ML estimates for real and hypothetical materials.

With ML-r2SCAN meta-GGA, we obtain for Lu3LaO6 (Cmc21, #36) a high-frequency dielectric constant ε∞ (r2SCAN) of 4.2.

With ML-HSE06 hybrid DFT, we obtain for lithium hexafluorozirconate (C2/c, #15) an ion-clamped dielectric constant of 2.3.

Calculations on Sr2YbSbO6 (P21/c, #14) with ML-r2SCAN meta-GGA yield a high-frequency dielectric constant ε∞ (r2SCAN) of 3.8.

With ML-r²SCAN+U and HSE06, we obtain for lithium hydrogen tartrate (P42/mnm, #136) an ion-clamped dielectric constant of 2.3.

Calculations on BaPrAlTiO6 (P21/m, #11) with ML-r2SCAN meta-GGA yield an ion-clamped dielectric constant of 4.8.

Calculations on Sm3Bi3Sb2O14 (P1, #1) with ML-r2SCAN meta-GGA yield an ion-clamped dielectric constant of 4.8.

Calculations on GdSc6In2Cu5O16 (P21/m) with ML-r²SCAN+U and HSE06 yield an ion-clamped dielectric constant of 4.4.

Calculations on K3NiO2 (P42/mnm, #136) with ML-r²SCAN and HSE06 yield an ion-clamped dielectric constant of 3.0.

Calculations on Rb2Ca2Si2O7 (P-3m1, #164) with ML-r2SCAN meta-GGA yield a high-frequency dielectric constant ε∞ (r2SCAN) of 2.9.

With ML-r2SCAN meta-GGA, we obtain for Dy3ZrP2F7 (R3m, #160) an ion-clamped dielectric constant of 6.6.

With ML-r²SCANh, we obtain for Rb3B6O10Br (P-31m, #162) an ion-clamped dielectric constant of 2.4.

With ML-HSE06 hybrid DFT, we obtain for AgCa2GaTe4 (Cmme, #67) an ion-clamped dielectric constant of 7.7.

Calculations on Rb2CeO2Cl4 (C2/m) with ML-HSE06 hybrid DFT yield an ion-clamped dielectric constant of 2.7.

Calculations on KScH2As2O8 (Pm, #6) with ML-HSE06 hybrid DFT yield an ion-clamped dielectric constant of 2.7.

With ML-r²SCAN+U and HSE06, we obtain for GdPu5Ag5SbS12 (P4/n, #85) an ion-clamped dielectric constant of 8.

Calculations on Li2ZnSiTeO3 (Cmm2, #35) with ML-HSE06 hybrid DFT yield an ion-clamped dielectric constant of 3.9.

With ML-HSE06, on the structure from r²SCAN+U, we obtain for Pa3Ta3Tl6TeO21 (P1, #1) an ion-clamped dielectric constant of 5.3.

Calculations on CuSbAsO6 (C2/c, #15) with ML-HSE06 hybrid DFT yield an ion-clamped dielectric constant of 3.9.

Calculations on Ba3In4Ge2P4S5O6 (C2) with ML-r²SCANh yield an ion-clamped dielectric constant of 5.3.

Calculations on Mn4Si3GeO12 (Pm) with ML-r²SCAN+U and HSE06 yield an ion-clamped dielectric constant of 3.1.

With ML-r2SCAN meta-GGA, we obtain for C6H6ClO2PSn (P-1, #2) a high-frequency dielectric constant ε∞ (r2SCAN) of 3.2.

With ML-r2SCAN meta-GGA, we obtain for Al3BAs4S12O4 (Cm, #8) an ion-clamped dielectric constant of 4.4.

Calculations on Ca2BeSb2 (Cmc21, #36) with ML-r²SCAN and r²SCAN+rVV10 yield an ion-clamped dielectric constant of 10.

With ML-HSE06 hybrid DFT, we obtain for C18H18O2S2 (P21/c, #14) an ion-clamped dielectric constant of 3.1.

With ML-r2SCAN meta-GGA, we obtain for Y2MgPdO6 (P21/c, #14) an ion-clamped dielectric constant of 5.3.

With ML-HSE06 hybrid DFT, we obtain for C6H8FeN4O3 (P2/m, #10) an ion-clamped dielectric constant of 2.8.

Calculations on LuSc(BO3)2 (R-3, #148) with ML-HSE06 hybrid DFT yield an ion-clamped dielectric constant of 3.3.

With ML-r²SCAN and r²SCAN+rVV10, we obtain for LiPrHf6S3O23 (P4/mmm, #123) an ion-clamped dielectric constant of 3.7.

Calculations on RbScTi2O6 (R-3, #148) with ML-PBE0 yield an ion-clamped dielectric constant of 3.4.

With ML-r2SCAN meta-GGA, we obtain for YVSe2S2 (P-1) a high-frequency dielectric constant ε∞ (r2SCAN) of 6.6.

Calculations on TiAlIn15SnPb8O44 (I4mm) with ML-r²SCAN0 yield an ion-clamped dielectric constant of 4.3.

Calculations on MnSnAs2 (I-42d, #122) with ML-r2SCAN meta-GGA yield a high-frequency dielectric constant ε∞ (r2SCAN) of 12.